MgSc4ZnAgAu2 (space group Cm) / ML-DFT (r2SCAN) / resistivity–mean free path product (ρλ) 21 ×10⁻¹⁶ Ω m²
La31Ti (space group Pm-3m) / ML-DFT (r2SCAN) / resistivity–mean free path product (ρλ) 23 ×10⁻¹⁶ Ω m²
ScNiRhPd (space group F-43m, cubic) / ML-DFT (r2SCAN) / resistivity–mean free path product (ρλ) 11 ×10⁻¹⁶ Ω m²
Ti2Nb9Ga4Re3 (space group Cccm, orthorhombic) / ML-DFT (r2SCAN) / resistivity–mean free path product (ρλ) 19 ×10⁻¹⁶ Ω m²
La2V4Ga3C3 (space group C2/c, monoclinic) / ML-DFT (r2SCAN) / resistivity–mean free path product (ρλ) 31 ×10⁻¹⁶ Ω m²
SrRh2SiAl (space group P4/nmm, tetragonal) / ML-DFT (r2SCAN) / resistivity–mean free path product (ρλ) 17 ×10⁻¹⁶ Ω m²
YScAl6 (space group P4/mmm, tetragonal) / ML-DFT (r2SCAN) / resistivity–mean free path product (ρλ) 14 ×10⁻¹⁶ Ω m²
IrRu5Zn2 (space group I4/mmm) / ML-DFT (r2SCAN) / resistivity–mean free path product (ρλ) 9 ×10⁻¹⁶ Ω m²
Mg2MnNi (space group P4/mmm, tetragonal) / ML-DFT (r2SCAN) / resistivity–mean free path product (ρλ) 14 ×10⁻¹⁶ Ω m²
GaNi8SnW (space group R-3m) / ML-DFT (r2SCAN) / resistivity–mean free path product (ρλ) 17 ×10⁻¹⁶ Ω m²
ZrTiPtMg (space group P4mm, tetragonal) / ML-DFT (r2SCAN) / resistivity–mean free path product (ρλ) 16 ×10⁻¹⁶ Ω m²
V6NiPd (space group Pm-3, cubic) / ML-DFT (r2SCAN) / resistivity–mean free path product (ρλ) 15 ×10⁻¹⁶ Ω m²
ScTiCuZn (space group F-43m, cubic) / ML-DFT (r2SCAN) / resistivity–mean free path product (ρλ) 15 ×10⁻¹⁶ Ω m²
BaGdPd2P2 (space group P6_3/mmc, hexagonal) / ML-DFT (r2SCAN) / resistivity–mean free path product (ρλ) 26 ×10⁻¹⁶ Ω m²
Cr8SiW3C6N7 (space group P3m1, trigonal) / ML-DFT (r2SCAN) / resistivity–mean free path product (ρλ) 37 ×10⁻¹⁶ Ω m²
Mn2NbNi (space group Cmcm, orthorhombic) / ML-DFT (r2SCAN) / resistivity–mean free path product (ρλ) 20 ×10⁻¹⁶ Ω m²